Crystal, Symmetry, System, Theory, Remark, Result
(1 0 -1)-oriented RbAgZrTe3 surface, P21/m, -, ML-r²SCAN+rVV10, -, E_vac − E_VBM 2.64 eV
(21-30)-oriented KYO2 surface, P63/mmc, from the bulk band edges, ML-DFT-HSE06, -, E_vac − E_VBM 4.72 eV
Cd/HfSiO4, -, -, ML-DFT-r2SCAN, a learned potential made the glass; this method failed a lab check, eWF 4.02 eV
Rb2ZnSiO4, Pna21, -, ML-DFT-r2SCAN, -, conduction-band effective mass 0.43 m_e
non-crystalline Al0.72B0.21Zr0.07, -, -, ML-DFT-r2SCAN, a learned potential made the glass; the modulus is about 15% above a fully relaxed glass's, elastic modulus (E) 112 GPa
55.1TiO2-23.9P2O5-21Nb2O5 glass (mol%), -, -, ML-DFT-r2SCAN, a learned potential made the glass, static dielectric constant 16.0
(1 0 0)-oriented ordered Cs0.5Rb0.5La4O2 surface, Cm, -, ML-DFT-r2SCAN, -, work function φ 2.26 eV
YIr2 on top of diamond(111), -, -, ML-r²SCAN with HSE06 band edges, this method failed a lab check, electron injection barrier 4.08 eV
cubic Co2FeSi(111) grown on orthorhombic SrCaGe(001), -, -, ML-r²SCAN+rVV10, this method failed a lab check, work of separation W_sep 2.30 J m-2
Al0.75Ti0.21Ba0.04O1.59 glass, -, -, ML-r²SCAN+rVV10, a learned potential made the glass, mass density 3.49 g/cm^3
"PbSn0.75Zr0.25O3/BaSnO3, (001) orientation, at the in-plane lattice constant of KSbO3", -, -, an ML model of a dielectric-dependent hybrid + spin-orbit coupling, this method failed a lab check, valence band offset (first layer relative to the second layer) 1.25 eV
tetragonal Ta2B(001) grown on tetragonal ZnF2(100), -, -, ML-r²SCAN+rVV10, this method failed a lab check, work of separation W_sep 2.64 J m-2
RuAl on top of BAs(001), -, -, ML-DFT-r2SCAN, -, interfacial energy γ 1.16 J m-2
Rb3TlO2, Pmmn, "vacancy-mediated Tl self-diffusion, ion charge: 1, path: the easiest", ML-r²SCAN on a learned potential's paths, -, migration barrier 1.06 eV
NbCoTi, P-62m, -, ML-DFT-r2SCAN, without LO-TO splitting, top zone-centre optical mode 293 cm-1
TiV(PO4)2, R3, -, ML-r²SCAN+U, -, shear modulus 63 GPa
TiO2, Pbca, Ga on the Ti site (Ga_Ti), "an ML model of the study of a defect (r²SCAN, against HSE06's band edges)", further charges may be stable, defect formation enthalpy at mid-gap EF under the growth conditions most favourable to the defect 0.63 eV
Mg2CaSb2, Cmc21, at 300 K, ML-r²SCAN+rVV10, -, lattice thermal conductivity κ_pure of isotopically pure material 2.06 W/mK
ZnPu2NpO8, I-4m2, -, ML-DFT-r2SCAN, -, conduction-band effective mass 5.0 m_e
Pnma HfSi(110) on R-3m RbDyO2(0001), -, -, ML-r²SCAN+rVV10 with HSE06 band edges, this method failed a lab check; 4f levels left out, electron injection barrier 4.38 eV
SrTeS2, C2/c, -, ML-r²SCAN+rVV10, -, conduction-band effective mass 0.36 m_e
Sr5B2H4Pt2O14, Amm2, -, ML-r²SCANh, -, predicted Eg 3.08 eV
MgGa2SiAs4, P2221, -, ML-r²SCAN+rVV10, -, conduction-band effective mass 0.135 m_e
Y6Zr4Ni2Mo, P-62m, "neutral vacancy on the Ni sublattice (V_Ni), Ni-rich", ML-DFT-r2SCAN, -, formation energy E_f 1.22 eV